silver zinc aluminum telluride (AgZn2AlTe4) exhibits an ML-estimated H_V of 1.54 GPa.